Learned estimates of DFT results for real and hypothetical materials:

ML-r2SCAN+U run on sodium copper chromium fluoride Na2CuCrF7 (#62) finished: CB1–CB2 separation within the CBM spin channel = 0.01 eV
ML-r²SCAN run on calcium copper oxide CaCu2O4 (#141) finished: CB1–CB2 separation within the CBM spin channel = 0.03 eV
ML-r2SCAN+rVV10 run on C30H24CoF8O10 (#2) finished: CB1–CB2 separation within the CBM spin channel = 0.33 eV
ML-r2SCAN+U run on InNiSb3MoO10 (Cm) finished: CB1–CB2 separation within the CBM spin channel = 0.18 eV
ML-r2SCAN+rVV10 run on strontium lithium neptunium bromide Sr2LiNpBr6 (#146) finished: CB1–CB2 separation within the CBM spin channel = 0.02 eV
ML-r2SCAN+rVV10 run on RbAgNpSe3 (Cmcm) finished: CB1–CB2 separation within the CBM spin channel = 0.01 eV
ML-r²SCAN run on gadolinium rhenium oxide Gd3ReO8 (#14) finished: CB1–CB2 separation within the CBM spin channel = 0.03 eV
ML-r2SCAN+U run on iron molybdenum oxide Fe7Mo3O15 (#69) finished: CB1–CB2 separation within the CBM spin channel = 0.02 eV
ML-r2SCAN+U run on Ag6NiCl8 (Fm-3m) finished: CB1–CB2 separation within the CBM spin channel = 0.09 eV
ML-r2SCAN+U run on magnesium manganese oxide Mg4MnO5 (#13) finished: CB1–CB2 separation within the CBM spin channel = 1.18 eV
ML-r2SCAN+U run on AlCrMoO6 (P31c) finished: CB1–CB2 separation within the CBM spin channel = 0.04 eV
ML-r2SCAN+U run on LaCo3V2S8(SH)2 (#166) finished: CB1–CB2 separation within the CBM spin channel = 0.04 eV